Surrogate-model predictions for known or invented materials (not calculations).

Sr6Cu4Ni8As3P9 in Pnma | ML-DFT-r2SCAN | plasma frequency ωp: 2.86 eV
Cu2In in P6_3/mmc | ML-DFT-r2SCAN | plasma frequency ωp: 7.09 eV
ordered CuTe0.5Se0.5 in R3m | ML-DFT-r2SCAN | plasma frequency ωp: 5.02 eV
Mg2CuOs in P4/mmm | ML-DFT-r2SCAN | plasma frequency ωp: 5.46 eV
SrNb2Co2GeC2 in P-62m | ML-DFT-r2SCAN | plasma frequency ωp: 2.10 eV
Pd2TlPt3Sn4 in P-4m2 | ML-DFT-r2SCAN | plasma frequency ωp: 5.03 eV
La2Ru3Ga2 in C2/m | ML-DFT-r2SCAN | plasma frequency ωp: 2.77 eV
Y4CuAg3 in P4/mmm | ML-DFT-r2SCAN | plasma frequency ωp: 4.78 eV
HfMnNiZn in F-43m | ML-DFT-r2SCAN | plasma frequency ωp: 3.67 eV
Pd3PtCu in Pmna | ML-DFT-r2SCAN | plasma frequency ωp: 4.58 eV
Fe8As in I4/mmm | ML-DFT-r2SCAN | plasma frequency ωp: 4.43 eV
SrCa8 in P-3 | ML-DFT-r2SCAN | plasma frequency ωp: 3.15 eV
Zr5Al2Rh2 in Cmce | ML-DFT-r2SCAN | plasma frequency ωp: 2.33 eV
Y3Cu4Ge2 in P-62m | ML-DFT-r2SCAN | plasma frequency ωp: 3.38 eV
AgAuSe2 in P2_1/c | ML-DFT-r2SCAN | plasma frequency ωp: 1.27 eV
Ti5IrZn4 in P4/mmm | ML-DFT-r2SCAN | plasma frequency ωp: 2.54 eV
Ca2YMgSe4 in P2/m | ML-DFT-r2SCAN | plasma frequency ωp: 3.28 eV
MoIrZn in P4mm | ML-DFT-r2SCAN | plasma frequency ωp: 5.33 eV
Ca9Si3Tc5Sn3 in Pmm2 | ML-DFT-r2SCAN | plasma frequency ωp: 2.10 eV
Y2PtZn in Amm2 | ML-DFT-r2SCAN | plasma frequency ωp: 3.70 eV
AuMg in Pm-3m | ML-DFT-r2SCAN | plasma frequency ωp: 9.27 eV
La3NiPd2 in P2_1/m | ML-DFT-r2SCAN | plasma frequency ωp: 3.18 eV
La13MnCo6Bi2 in Pmmm | ML-DFT-r2SCAN | plasma frequency ωp: 1.87 eV
ZnFe2Pt4Rh7 in Cmcm | ML-DFT-r2SCAN | plasma frequency ωp: 3.46 eV